crystal, symmetry, functional, formation energy [eV per atom]
TlSn(C2O4)F, P21/c, ML-r²SCAN+rVV10, -1.44
orthorhombic HfGaAl, Imma, ML-r2SCAN meta-GGA, -0.51
monoclinic S5I2O18, C2/c, ML-DFT (PBEsol), -1.03
monoclinic NiB36N36, C2/m, ML-r²SCAN+rVV10, -1.32
triclinic ordered In0.0625Ga1.75Al0.1875S3, P1, ML-r²SCANh, -0.88
rhombohedral ZnGa10O16, R3m, ML-r2SCAN meta-GGA, -2.05
rhombohedral CoNi5Ru3Pt, R3m, ML-r2SCAN meta-GGA, 0.07
monoclinic Na2MnTl2PbCl8, P21/m, ML-r²SCAN+U+rVV10, -1.55
monoclinic RaI2·2H2O, C2/c, ML-HSE06 hybrid DFT, -1.37
TiMo5, Cmmm, ML-r2SCAN meta-GGA, -0.09
orthorhombic TlBiP2Se6, Pna21, ML-r²SCAN+rVV10, -0.26
tetragonal Ba4Sr8Ca4LaAsS16, I4/m, ML-r²SCAN+rVV10, -2.40
tetragonal Zr4TiCo, P4/mcc, ML-r2SCAN meta-GGA, -0.05
monoclinic CaSn4Te5, C2/m, ML-r2SCAN meta-GGA, -0.58
HfOS, C2/m, ML-HSE06+D3, -2.72
TaGe9, I-4, ML-r2SCAN meta-GGA, 0.13
Na2HfBi2S6, P-3, ML-r²SCAN+rVV10, -1.12
monoclinic Hf4Zn2In5, P2/m, ML-r2SCAN meta-GGA, -0.23
tetragonal Co6BP2Rh15, P4/mmm, ML-r2SCAN meta-GGA, -0.15
triclinic C14H20PdN4O12Zn, P-1, ML-r²SCAN+rVV10, -0.58
rhombohedral Sn2Zr2C2O2Bi, R-3m, ML-r2SCAN meta-GGA, -1.25
CaSn2Se4, Cmcm, ML-r²SCAN+rVV10, -0.90
Co2Th2O7, Fd-3m, ML-HSE06 hybrid DFT, -2.58
triclinic C14H11SeO3S, P-1, ML-r²SCAN+rVV10, -0.13